Surrogate-model predictions for real and hypothetical materials (not simulated directly).

AlInAg2Se4 in I-4 by ML-r2SCAN+rVV10 and r2SCAN → dimensionless Fröhlich coupling strength for electrons 0.313
Zn7Ni5Zr in Imm2 by ML-DFT (r2SCAN) → L* 80.7
RbTe3O6F in R32, T = 300 K by ML-DFT (r2SCAN) → specific-heat-weighted anharmonic phonon linewidth in percent of frequency 5.84
Zr3GaZn4Sr2 in P-4m2 by ML-DFT (r2SCAN) → ε2 at 0.75 eV excluding the intraband (Drude) term 39.0